1. KLu₄TeIrO₁₁ (P-1): ML-r2SCAN shifted to the HSE06 gap static electronic birefringence 0.096
2. Y₃LaSe₄S₂ (Cmc2₁): ML-r2SCAN+rVV10 shifted to the HSE06 gap static electronic birefringence 0.044
3. PbCa₃F₁₈P₂ (P1): ML-r2SCAN+rVV10 shifted to the HSE06 gap static electronic birefringence 0.0173
4. TiKSe₂ (P-3m1): ML-r2SCAN+rVV10 shifted to the HSE06 gap static electronic birefringence 0.60
5. Pb2SBr2 (Cmcm): ML-r2SCAN+rVV10 shifted to the HSE06 gap static electronic birefringence 0.108
6. NaGdOSe (P4/nmm): ML-r2SCAN shifted to the HSE06 gap static electronic birefringence 0.097
7. Rb6Th3Tl2Cl30 (P-1): ML-r2SCAN+rVV10 shifted to the HSE06 gap static electronic birefringence 0.100
8. CuInGa4Se8 (P-42m): ML-r2SCAN+rVV10 shifted to the HSE06 gap static electronic birefringence 0.059
9. Mn₂O₅As (C2/c): ML-r2SCAN shifted to the HSE06 gap static electronic birefringence 0.36
10. CsLiF2 (P-3m1): ML-r2SCAN shifted to the HSE06 gap static electronic birefringence 0.0049
11. Be₂ZnN₂ (R3m): ML-r2SCAN shifted to the HSE06 gap static electronic birefringence 0.128
12. KLi2BO3 (Pmmn): ML-r2SCAN shifted to the HSE06 gap static electronic birefringence 0.035